Sc4Cd8Te6Se7O [I-42m, no. 121], Cd vacancy migration, ion charge: 2, path: the easiest; ML-r²SCAN on a learned potential's paths; migration barrier 0.7 eV
magnesium germanium arsenide (MgGeAs2) [Pca2_1, no. 29], (010) face, from the bulk band edges; ML-r²SCAN; ionisation energy 5.2 eV
a-Ta0.31Zr0.31Hf0.28Al0.1O2.105; ML-r²SCAN+rVV10 (remark: a learned potential made the glass); energy of formation from the elements -3.4 eV atom⁻¹
film of Cu(111) on BeO(11−20); ML-r²SCAN+rVV10 (remark: this method failed a lab check); work of separation 0.6 J/m^2